These calculated values have been blurred a little, so none is exact

| Crystal | Symmetry | Case | Method | Remark | Result |
|---|---|---|---|---|---|
| Hf0.5Zr0.5O2 in hafnia's polar orthorhombic form, with Hf and Zr in alternate (001) planes | - | Sc replacing a Hf atom beside Mg at a Hf site | approximate HSE06 | - | reaction energy gain for Mg_Hf(-2) + Sc_Hf(-1) → Mg_Hf–Sc_Hf(-3) -0.44 eV |
| silicon | - | substitutional C on the Si sublattice paired with N at a Si site | approximate HSE06 | - | fixed-charge binding energy (q = -1) 1.23 eV |
| baddeleyite-type HfO2 | - | C at a site normally held by O adjacent to the O monovacancy | approximate HSE06 | - | binding energy (positive if they attract) (C_O(-2) + v_O(+1) → C_O–v_O(-1)) 1.19 eV |
| wurtzite AlN | P63mc | O on N's site next to interstitial H | approximate HSE06 | - | binding energy, neutral complex from neutral partners 3.85 eV |
| α-quartz SiO2 | - | S on O's site next to interstitial K | approximate HSE06 | S_O–K_i(+2) is lower with its parts further apart; S_O(+2) may not be converged; the host may rearrange around S_O(+2) | pair binding energy for a Fermi level at the valence band's top -0.76 eV |
| zinc-blende ZnSe | - | complex of an empty Se lattice site and a vacancy left by a missing Zn atom at nearest-neighbour separation | approximate HSE06 | the host may rearrange around v_Se–v_Zn(+2) | stabilization energy of the pair in v_Se(+2) + v_Zn(0) → v_Se–v_Zn(+2) 0.89 eV |
| wurtzite GaN | - | nearest-neighbour pair of C on the Ga sublattice and As substituting for N | approximate HSE06 | As_N–C_Ga can rearrange into a lower defect | fixed-charge binding energy for As_N(+1) + C_Ga(+2) → As_N–C_Ga(+3) 1.53 eV |
| 4H-SiC | - | As_Si-V_Si complex | approximate HSE06 | As_Si–v_Si(0) can rearrange into a lower defect; As_Si–v_Si can rearrange into a lower defect; v_Si can rearrange into a lower defect | pair binding energy (As_Si(+1) + v_Si(-1) → As_Si–v_Si(0)) 0.17 eV |
| 2H-MoS2 | - | F on S's site next to a vacancy of Mo | approximate HSE06 | - | reaction energy gain for F_S(+1) + v_Mo(-1) → F_S–v_Mo(0) 2 eV |
| quartz-type GeO2 | - | nitrogen on the oxygen site beside substitutional hafnium on the germanium sublattice | approximate HSE06 | - | E_B (neutral) -0.56 eV |
| bixbyite In2O3 | - | complex of Sn substituting for In and Zr substituting for In at nearest-neighbour separation | approximate HSE06 | - | complex binding energy with E_F at mid-gap -0.45 eV |
| cubic diamond (C) | - | Mg on C's site next to Sn on C's site | approximate HSE06 | - | binding energy of the complex formed via Mg_C(+1) + Sn_C(0) + h⁺ → Mg_C–Sn_C(+2) 4.86 eV |